Surrogate-model predictions

surrogate HSE06 gives a Li atom occupying a Hf lattice site next to a Lu atom occupying a Hf lattice site in m-hafnium oxide an association energy (isolated defects minus complex) for (Li(Hf)-Lu(Hf))[0] formed from Li(Hf)[+] + Lu(Hf)[-] of 0.86 eV.

estimated HSE06 predicts that La on Al's site next to interstitial H in theta-Al2O3 (space group C2/m) has an association energy (isolated defects minus complex) for neutral defects of 0.12 eV.

estimated HSE06 gives a Cr atom occupying a C lattice site next to a Ga atom occupying a Si lattice site in 4H-silicon carbide (remark: shallow levels aren't counted) an acceptor level (0/-) below Ec of 0.85 eV.